Predictions of a model fitted to DFT for materials that may not exist (not calculations)

Q: What does ML-HSE06 give for a vanadium atom occupying a Zn lattice site in ordered ZnSe0.8S0.2 (R3m) (remark: further charges may be stable)?
A: The donor level (+/0) above Ev is 1.26 eV.

Task: estimate the ML-r2SCAN with HSE06 band edges result for an O vacancy in ordered Mg0.75Cd0.25O (P4/mmm) (remark: further charges may be stable).
Answer: donor level (+/0) above Ev 1.93 eV

Q: What does ML-HSE06 give for a Cr atom occupying a Sb lattice site in Bi3SbO7 (P-1) (remark: further charges may be stable)?
A: The donor level (+/0) above Ev is 0.33 eV.

Q: What does ML-r2SCAN with HSE06 band edges give for a Si atom occupying a Ga lattice site in ordered Ga0.25Al0.75As (P-43m) (remark: further charges may be stable)?
A: The donor level (+/0) above Ev is 1.89 eV.